Surrogate-model predictions

| Crystal | Symmetry | Case | Theory | Remark | Result |
|---|---|---|---|---|---|
| beta-Ga2O3 | C2/m | single Y atom replacing Ga immediately neighbouring the V_Ga defect | surrogate HSE06 | shallow levels aren't counted | 0/-1 thermodynamic level (from VBM) 1.57 eV |
| Si-I | - | Si_i defect adjacent to Sc occupying one Si site | estimated HSE06 | shallow levels aren't counted | ε(+2/+1) above the valence band maximum 0.07 eV |
| α-quartz GeO2 | P3121 | Ti replacing a Ge atom next to a H atom at an interstitial site | ML-predicted HSE06 | shallow levels aren't counted | transition level above valence band (+1/-1) 4.57 eV |
| tetragonal SrTiO3 | - | N on O's site next to a vacancy of Sr | ML-estimated HSE06 | shallow levels aren't counted | ε(+5/+3) above the valence band maximum 0.99 eV |